Machine-learning estimates, not calculations

According to ML-estimated HSE06, Pd replacing a Si atom next to a Fe_i interstitial in 4H-SiC [P63mc] (remark: shallow levels aren't counted) has a -1/-2 ionization level above the VBM of 2.97 eV. According to ML-predicted HSE06, the S_O-Sr_Hf pair in o-HfO2 [Pca21] (remark: shallow levels aren't counted) has a ε(0/-2) − E_V of 2.52 eV.